1. monolayer BiOBr on Ta2Se: ML-r2SCAN+rVV10 unrelaxed work of separation 0.27 J/m²
2. Li2HgSiO4 (space group Pc): ML-hybrid DFT (HSE06) predicted band gap 3.37 eV
3. monoclinic Cu$_2$NiGeS$_4$ (space group #5): ML-hybrid DFT (HSE06) predicted band gap 1.19 eV
4. orthorhombic BaCa$_7$Sn$_3$O$_{14}$ (space group #44): ML-DFT (r2SCAN) (remark: without LO-TO splitting) highest zone-center phonon frequency 680 cm-1
5. tetragonal Mg$_8$Ni$_7$Ru$_2$Pt$_7$In$_8$(100) (space group #115): ML-RPBE adsorption energy of H by RPBE -0.54 eV
6. monoclinic B$_5$As$_3$N$_2$ (space group #5): ML-hybrid DFT (HSE06) predicted band gap 1.56 eV
7. monoclinic Co$_3$ZrO$_5$ (space group #8): ML-r2SCAN+U hole mass 5.2 m_e
8. GdSi on H-terminated diamond(001): ML-DFT (r2SCAN) interface energy 1.43 J/m²
9. Ba3Ga4Ge4 (space group Immm): ML-DFT (r2SCAN) formation energy -0.53 eV/atom
10. MgRuGa2 (space group P21/c), Mg migration by the vacancy mechanism, path: the easiest: ML-r2SCAN on a learned potential's paths migration barrier 1.56 eV
11. orthorhombic YZr$_2$NbBrN$_3$O$_3$ (space group #36): ML-DFT (r2SCAN) mean electron effective mass 1.13 m_e
12. a-Si$_{53}$Ge$_2$Se$_{33}$Te$_{12}$: ML-r2SCAN+D3 (remark: a learned potential made the glass) predicted gap without tail states 1.65 eV